Estimated by a model fitted to DFT

At the estimated r2SCAN+rVV10 level, tetragonal CuBSe2(101)/hexagonal GaN(11-20) shows a work of separation of 1.19 J/m².
According to estimated r2SCAN+rVV10, α-V2C(111)/L10 NbIr(101) has a work of separation of 4.35 J/m².
According to estimated r2SCAN+rVV10, P63/mcm Hf5Si3(0001) on Pmn21 Cu2HgSiSe4(010) (remark: this method failed a lab check: work of separation) has a work of separation of 2.56 J/m².
At the estimated r2SCAN+rVV10 level, chalcopyrite CaGeN2(001)/orthorhombic Sb2Se3(100) shows a work of separation of 0.92 J/m².
At the estimated r2SCAN+rVV10 level, hexagonal MoC(10-11)/antifluorite Ir2P(110) shows a work of separation of 4.18 J/m².
According to estimated r2SCAN+rVV10, orthorhombic ZrGe2(010)/cubic Laves phase PrPt2(100) has a work of separation of 3.42 J/m².
According to estimated r2SCAN+rVV10, tetragonal Ni3P(110)/hexagonal NbAu2(11-20) has a work of separation of 3.17 J/m².
At the estimated r2SCAN+rVV10 level, orthorhombic V2MoO8(010)/cubic GaP(110) shows a work of separation of 1.31 J/m².
According to estimated r2SCAN+rVV10, C2/m Pt3Si(110) on P42/mnm IrO2(101) has a work of separation of 2.78 J/m².
According to estimated r2SCAN+rVV10, orthorhombic NiGe(101)/antifluorite Ir2P(111) has a work of separation of 3.3 J/m².
According to estimated r2SCAN+rVV10, hexagonal WC(11-20)/cubic La(110) has a work of separation of 3.71 J/m².
At the estimated r2SCAN+rVV10 level, WC-type ZrTe(10-10)/fcc Pt(111) shows a work of separation of 1.76 J/m².
According to estimated r2SCAN+rVV10, I4/mmm TiGa3(112) on Pm-3m HoMg(110) has a work of separation of 2.39 J/m².
According to estimated r2SCAN+rVV10, cubic RbI(110)/cubic Cu3VS4(110) has a work of separation of 0.79 J/m².
According to estimated r2SCAN+rVV10, P6222 NbSi2(0001) on Pm-3m VTc(111) has a work of separation of 4.54 J/m².
According to estimated r2SCAN+rVV10, TiSi2(111) [Fddd]/trigonal Sm2O2Se(01-11) (remark: this method failed a lab check: work of separation) has a work of separation of 0.97 J/m².